Estimates for ideal, clean interfaces

compound	method	remark	work of separation [J/m²]
P63/mmc RhTe(10-11) on Pnma GeSe(100)	surrogate r²SCAN+rVV10	this method failed a lab check: work of separation	1.28
Fm-3m Ag(110) on I4/mmm In(101)	surrogate r²SCAN+rVV10	-	1.69
Fd-3m TiW(100) [bcc (100)] on I213 Hg3S2Cl2(100)	surrogate r²SCAN+rVV10	this method failed a lab check: work of separation	3.69
CoAl(110)/CoSi2(111) stack	surrogate r²SCAN+rVV10	this method has passed no lab check, and failed one on pairs that react	3.65
tetragonal WO3(001) covered by cubic ZrIr3(100)	surrogate r²SCAN+rVV10	this method failed a lab check: work of separation	1.94
tetragonal LaOF(100) covered by monoclinic Ta2Se3(10-1)	surrogate r²SCAN+rVV10	this method failed a lab check: work of separation	0.49
cubic InAs(100) covered by hexagonal SrCuAs(10-10)	surrogate r²SCAN+rVV10	-	1.23
A15 Nb3Au(111) covered by rhombohedral Bi3Se4(0001)	surrogate r²SCAN+rVV10	-	3.33